Task: estimate the ML-DFT (r2SCAN) result for the aluminum nitride (0001)/Fe2CuGe2 interface.
Answer: areal energy density of the interface 2.35 J/m2

Q: What does ML-DFT (r2SCAN) give for GaLa on top of a-Al2O3 (remark: a learned potential made the glass; this method failed a lab check)?
A: The Φ_m,eff is 3.34 eV.